Task: estimate the ML-r²SCAN+rVV10 result for Ag2HgGeTeSe3 (P-1).
Answer: phonon contribution to the Helmholtz free energy (T = 600 K) -242 meV per atom

Q: What does ML-r²SCAN+U give for BiCoRuO₆ (No. 1)?
A: The phonon contribution to the Helmholtz free energy (T = 600 K) is -49 meV per atom.

Q: What does ML-DFT (r2SCAN) give for PuSe (No. 221)?
A: The phonon contribution to the Helmholtz free energy (T = 600 K) is -234 meV per atom.

Task: estimate the ML-r²SCAN+U result for KMnCrF₆ (No. 150).
Answer: phonon contribution to the Helmholtz free energy (T = 600 K) -97 meV per atom

Q: What does ML-r²SCAN+rVV10 give for Cu₂BeGeTe₄ (No. 121)?
A: The phonon contribution to the Helmholtz free energy (T = 600 K) is -172 meV per atom.

Q: What does ML-r²SCAN+rVV10 give for C₈H₂₀Cu₃N₂Se₁₄As₄ (No. 2)?
A: The phonon contribution to the Helmholtz free energy (T = 600 K) is 37 meV per atom.

Q: What does ML-r²SCAN+rVV10 give for Nd(OH)₂F (No. 11)?
A: The phonon contribution to the Helmholtz free energy (T = 600 K) is 37 meV per atom.

Q: What does ML-DFT (r2SCAN) give for AlGaF4 (C2/c)?
A: The phonon contribution to the Helmholtz free energy (T = 600 K) is -85 meV per atom.

Q: What does ML-r²SCAN+U give for BaCr2SnO6 (R3)?
A: The phonon contribution to the Helmholtz free energy (T = 600 K) is -42 meV per atom.

Task: estimate the ML-DFT (r2SCAN) result for Sc₂Ir (No. 63).
Answer: phonon contribution to the Helmholtz free energy (T = 600 K) -165 meV per atom

Task: estimate the ML-DFT (r2SCAN) result for K₂ZnO₂ (No. 72).
Answer: phonon contribution to the Helmholtz free energy (T = 600 K) -128 meV per atom

Task: estimate the ML-r²SCAN+rVV10 result for BSe (No. 194).
Answer: phonon contribution to the Helmholtz free energy (T = 600 K) -36 meV per atom

Task: estimate the ML-r²SCAN+U result for MgV₁₀O₁₅ (No. 183).
Answer: phonon contribution to the Helmholtz free energy (T = 600 K) -20 meV per atom

Q: What does ML-DFT (r2SCAN) give for Ca₃MgGeN₄ (No. 52)?
A: The phonon contribution to the Helmholtz free energy (T = 600 K) is -49 meV per atom.

Q: What does ML-DFT (r2SCAN) give for Rb₆Sn₂O₇ (No. 14)?
A: The phonon contribution to the Helmholtz free energy (T = 600 K) is -154 meV per atom.

Q: What does ML-r²SCAN+rVV10 give for ZnIn3S4 (R-3m)?
A: The phonon contribution to the Helmholtz free energy (T = 600 K) is -172 meV per atom.

Q: What does ML-r²SCAN+U give for Ca₂NiTiO₆ (No. 148)?
A: The phonon contribution to the Helmholtz free energy (T = 600 K) is -41 meV per atom.

Q: What does ML-r²SCAN+rVV10 give for Rb₂CuBi (No. 63)?
A: The phonon contribution to the Helmholtz free energy (T = 600 K) is -291 meV per atom.

Task: estimate the ML-DFT (r2SCAN) result for Bi₂CuCoO₆ (No. 1).
Answer: phonon contribution to the Helmholtz free energy (T = 600 K) -77 meV per atom

Q: What does ML-r²SCAN+rVV10 give for Tl2SnSb2S6 (P-3)?
A: The phonon contribution to the Helmholtz free energy (T = 600 K) is -197 meV per atom.

Task: estimate the ML-DFT (r2SCAN) result for SrCa₃Cr₈C₈ (No. 12).
Answer: phonon contribution to the Helmholtz free energy (T = 600 K) -47 meV per atom

Q: What does ML-DFT (r2SCAN) give for NiN₂ (No. 205)?
A: The phonon contribution to the Helmholtz free energy (T = 600 K) is 6 meV per atom.

Task: estimate the ML-DFT (r2SCAN) result for YAlV₂O₈ (No. 119).
Answer: phonon contribution to the Helmholtz free energy (T = 600 K) -26 meV per atom

Task: estimate the ML-DFT (r2SCAN) result for Ca4TiGeIr2O12 (Fmm2).
Answer: phonon contribution to the Helmholtz free energy (T = 600 K) -50 meV per atom

Q: What does ML-DFT (r2SCAN) give for Zr3CuGe3 (C2/m)?
A: The phonon contribution to the Helmholtz free energy (T = 600 K) is -143 meV per atom.

Q: What does ML-DFT (r2SCAN) give for Sc₃RuC₄ (No. 71)?
A: The phonon contribution to the Helmholtz free energy (T = 600 K) is -22 meV per atom.

Q: What does ML-DFT (r2SCAN) give for Mg₈Al₃V₄FeO₂₄ (No. 2)?
A: The phonon contribution to the Helmholtz free energy (T = 600 K) is -11 meV per atom.

Task: estimate the ML-DFT (r2SCAN) result for CaGa₂Rh₃ (No. 20).
Answer: phonon contribution to the Helmholtz free energy (T = 600 K) -163 meV per atom

Task: estimate the ML-r²SCAN+U result for PbCuP2O7 (P-1).
Answer: phonon contribution to the Helmholtz free energy (T = 600 K) -26 meV per atom

Q: What does ML-DFT (r2SCAN) give for Ca₇V₃N₉ (No. 11)?
A: The phonon contribution to the Helmholtz free energy (T = 600 K) is -51 meV per atom.

Task: estimate the ML-DFT (r2SCAN) result for BaGdCo₃B₃F (No. 129).
Answer: phonon contribution to the Helmholtz free energy (T = 600 K) -77 meV per atom

Task: estimate the ML-DFT (r2SCAN) result for Ta₁₆Fe₃CoPN₃ (No. 160).
Answer: phonon contribution to the Helmholtz free energy (T = 600 K) -133 meV per atom